A fitted model's guesses (not calculations):

compound  space group  system  method  remark  result
CaZn₂IrO₆ (calcium zinc iridium oxide)  C2/c, No. 15  -  ML-DFT-r2SCAN  -  estimated VBM–CBM gap 0.60 eV
As₄HfMgNi₃ScTi  Pm, No. 6  -  ML-DFT-r2SCAN  -  formation energy per atom -0.88 eV atom⁻¹
Mn₃Sn/hafnium oxide gate stack  -  -  ML-DFT-r2SCAN  a learned potential made the glass  unrelaxed work of adhesion 0.76 J/m²
KCu2NbSe4  Ama2  W on Nb's site  ML-DFT-HSE06  further charges may be stable  charge-state transition level (+/0) referenced to the VBM 1.37 eV
VRh on Si(001), with segregated Sb  -  -  ML-DFT-r2SCAN  -  interface energy E_int -0.09 J/m²
non-crystalline silicon aluminum strontium oxide (Al/(Si+Al+Sr) = 0.11, Sr/(Si+Al+Sr) = 0.02)  -  -  ML-DFT-r2SCAN  a learned potential made the glass  estimated electronic gap counting tail states 4.94 eV
alpha-tantalum metal  -  dilute limit of Si doping  ML-DFT-r2SCAN  -  dissolution energy from the elemental solute -0.68 eV
PaS (protactinium sulfide)  P6̄m2, No. 187  (112̄0) facet  ML-DFT-PBEsol  -  specific surface energy 1.48 J/m²
NiPb/alumina gate stack  -  -  ML-DFT-r2SCAN  a learned potential made the glass; this method failed a lab check  EWF 4.15 eV
Y₂Pr₂O (yttrium praseodymium oxide)  P4/mmm, No. 123  (111) facet  ML-r²SCAN+rVV10  -  workfunction 3.37 eV
InLu₃Te₆ (indium lutetium telluride)  P3̄1m, No. 162  -  ML-DFT-r2SCAN  -  estimated VBM–CBM gap 0.28 eV
orthorhombic dicalcium germanide (011) on top of tetragonal lutetium orthovanadate (110), coincidence cell 2  -  -  ML-r²SCAN+rVV10 with HSE06 band edges  -  valence band offset ΔE_v (positive if lower in LuVO₄) 4.10 eV
intermetallic Hf₂GaAl  P2₁/c, No. 14  -  ML-DFT-r2SCAN  -  shear modulus of elasticity 76 GPa
calcium selenate  P4̄3m, No. 215  -  ML-DFT-r2SCAN  -  conduction-band effective mass 0.59 m0
intermetallic Ti₂Al₂Mo₃Au₉  C2/m, No. 12  -  ML-DFT-r2SCAN  -  estimated VBM–CBM gap 0.00 eV
La₃Sn₇ in contact with c-BN (001)  -  -  ML-DFT-r2SCAN  -  interface energy E_int 3.38 J/m²
AgZnInTe₃ (silver zinc indium telluride)  Cm, No. 8  iridium dopant on an indium site  ML-DFT-HSE06  further charges may be stable  charge-state transition level (+/0) referenced to the VBM 0.04 eV
a-Fe–Nb (87 at.% Fe and 13 at.% Nb)  -  -  ML-DFT-r2SCAN  a learned potential made the glass  volumetric mass density 7.88 g/cc
Co₈H₄₀C₂₁I₆N₂  C2/c, No. 15  -  ML-r²SCAN+rVV10  -  hole effective mass m_p* 12.8 m0
Ca4AlFe4Sn12  P4/mmm  (110) surface  ML-DFT-r2SCAN  -  workfunction 3.77 eV
cubic cadmium telluride (110) on top of cubic silicon (110), coincidence cell 2  -  -  ML-r²SCAN+rVV10 with HSE06 band edges  -  valence band offset ΔE_v (positive if lower in Si) -0.64 eV
MnAl3N4  P3m1  -  ML-r²SCAN, quasi-harmonic to first order  -  α_V/3 at 300 K (r2SCAN) 3.6 ×10⁻⁶ K⁻¹
BMg₃O₇P  Cm, No. 8  migration of the magnesium vacancy, ion charge: 2, path: the easiest  ML-HSE06 on a learned potential's paths  -  barrier height for migration 1.10 eV
Ca₄Mn₇O₂₄Sr₄Ti  Cm, No. 8  -  ML-r²SCAN+U and HSE06  -  static dielectric constant κ 59.6
C₄H₄BrI₂NaO₃  C2/c, No. 15  -  ML-r²SCAN+rVV10  without LO-TO splitting  highest-frequency Γ mode without LO–TO splitting 3243 cm⁻¹
AlCuGeS₄  I4̄, No. 82  (210) facet  ML-DFT-r2SCAN  -  r²SCAN adsorption energy of S 0.03 eV
Al₂CuNb₅Si₂Zn₆  P4/mmm, No. 123  -  ML-DFT-r2SCAN  -  shear modulus of elasticity 94 GPa
β-Ga₂O₃–β-(AlₓIn₁₋ₓ)₂O₃ (x = 0.75) heterointerface, (001) orientation, at the in-plane lattice constant of β-Al₁.₂₅Ga₀.₇₅O₃  -  -  an ML model of a dielectric-dependent hybrid+SOC  this method failed a lab check  valence band offset ΔE_v (positive if lower in β-Al₁.₅In₀.₅O₃) 0.16 eV
hexagonal zinc oxide (112̄0) contacted by tetragonal copper dialuminide (110)  -  -  ML-r²SCAN+rVV10 with HSE06 band edges  this method failed a lab check  electron Schottky barrier -0.09 eV
Fe2Ga9  P21/c  -  ML-DFT-r2SCAN  -  plasma energy ħω_p 2.14 eV
Zn₂CdO₃ (zinc cadmium oxide)  P1, No. 1  (11̄1) facet  ML-r²SCAN+rVV10  -  IP 5.80 eV
non-crystalline indium hafnium zinc oxide (Hf/(In+Hf+Zn) = 0.29, Zn/(In+Hf+Zn) = 0.21)  -  -  ML-r²SCAN+rVV10  a learned potential made the glass  per-atom formation energy -2.38 eV atom⁻¹